Estimated by a model fitted to DFT

| Compound | Symmetry | Case | Method | Remark | Result |
|---|---|---|---|---|---|
| monoclinic HfO2 | - | first-neighbour pair formed by the As_Hf substitutional defect and Be at an interstitial site | ML-predicted HSE06 | shallow levels aren't counted | position of the +3/+1 level above the VBM 2.61 eV |
| quartz (SiO2) | P3221 | Cu_i interstitial paired with interstitial N | surrogate HSE06 | shallow levels aren't counted | transition level above valence band (0/-2) 6.96 eV |
| α-Al2O3 | - | extra N atom between lattice sites next to a single B atom replacing Al | estimated HSE06 | shallow levels aren't counted | ε(-1/-2) − E_V 7.41 eV |